Task: estimate the ML model of a learned potential result for amorphous Mg53As34Si13 oxide.
Answer: density 3.3 g/cm³

Q: What does ML-r2SCAN+rVV10 give for amorphous (GeO2)0.45(SiO2)0.41(TiO2)0.14 (remark: a learned potential made the glass)?
A: The formation energy is -2.4 eV/atom.

Task: estimate the ML-r2SCAN with HSE06's shift result for amorphous Si50Zr45P5 oxide (remark: a learned potential made the glass; this method failed a lab check).
Answer: predicted Tauc gap 5.6 eV

Task: estimate the ML-r2SCAN result for orthorhombic KO2F (C222_1) (remark: without LO-TO splitting).
Answer: highest zone-center phonon frequency 1230 cm⁻¹

Task: estimate the ML-r2SCAN result for rhombohedral Ni2PtP (nickel platinum phosphide) (R3m).
Answer: predicted band gap 0.0 eV

Task: estimate the ML-r2SCAN result for amorphous W52Ni38P10 (remark: a learned potential made the glass; the modulus is about 15% above a fully relaxed glass's).
Answer: Young's modulus 197 GPa

Task: estimate the ML-r2SCAN+U+rVV10 result for triclinic VBr3 (vanadium bromide) (P-1).
Answer: predicted band gap 1.1 eV

Task: estimate the ML-r2SCAN on a learned potential's paths result for vacancy-mediated In self-diffusion in rhombohedral InOF (R-3m) (ion charge: 3, path: the easiest).
Answer: migration barrier 1.8 eV

Q: What does ML-r2SCAN+rVV10 with HSE06 band edges give for the Sn(101)–PtTe2 monolayer interface (remark: this method failed a lab check)?
A: The electron barrier is 0.7 eV.

Task: estimate the ML-r2SCAN+rVV10 result for amorphous Al0.48La0.32Si0.2O0.734N0.577 (remark: a learned potential made the glass).
Answer: formation energy -2.5 eV/atom

Task: estimate the ML-r2SCAN+rVV10 with HSE06 band edges result for a Br-on-S substitution in monoclinic NbS3 (niobium sulfide) (P2_1/c) (in the growth that favours it most) (remark: further charges may be stable).
Answer: formation energy with Fermi level in mid gap 1.6 eV

Q: What does ML-r2SCAN+rVV10 give for CsSc2CuTeSe3 (Cmcm)?
A: The bulk modulus is 48 GPa.

Q: What does ML-r2SCAN with hybrid band edges give for La0.6Lu0.4O1.5 on a SiGe substrate (remark: a learned potential made the glass; this method failed a lab check)?
A: The electron barrier is 2.2 eV.

Task: estimate the ML-r2SCAN+rVV10 result for the Au(111)–Bi2Te3 monolayer interface.
Answer: unrelaxed work of separation 0.7 J/m²

Task: estimate the ML-HSE06 with spin–orbit coupling result for the GaAs0.5Sb0.5/AlAs0.5625Sb0.4375 interface, strained to GaAs (001) (remark: this method failed a lab check).
Answer: hole barrier from the first layer into the second 0.5 eV

Q: What does ML-r2SCAN+rVV10 with HSE06 band edges give for a BaTiO3(100) [Amm2]/YScO3(001) [Pnma] stack?
A: The valence offset (film less substrate) is -0.4 eV.

Q: What does ML-r2SCAN give for a-Y0.55Si0.26Al0.19O1.31N0.21 (remark: a learned potential made the glass)?
A: The static dielectric constant is 14.

Q: What does ML-r2SCAN+rVV10 give for Cs2AgCuCl4 (Fddd)?
A: The formation energy is -1.5 eV per atom.

Q: What does ML-r2SCAN+rVV10 give for tetragonal Na6SiIr2Se13 (P4_2/nnm)?
A: The formation energy is -0.7 eV per atom.

Q: What does ML-r2SCAN give for Sr2YBiSe5 (C2) (remark: without LO-TO splitting)?
A: The highest zone-center phonon frequency is 202 cm⁻¹.

Task: estimate the ML-r2SCAN result for orthorhombic MgCoGa4 intermetallic (Pmma).
Answer: bulk modulus 89 GPa

Q: What does ML-r2SCAN+rVV10 with HSE06 band edges give for the NbN(100)–antimonene monolayer interface (remark: this method failed a lab check)?
A: The electron barrier is 0.5 eV.

Q: What does ML-r2SCAN give for the neutral Ca vacancy in monoclinic CaNi4Sn2 intermetallic (C2/c) (Ca-rich)?
A: The formation energy is 2.8 eV.

Q: What does ML-HSE06 with spin–orbit coupling give for the GaAs0.5625Sb0.4375/In0.4375Al0.5625As0.1875P0.8125 interface, strained to Si (001) (remark: this method failed a lab check)?
A: The electron barrier from the first layer into the second is -0.2 eV.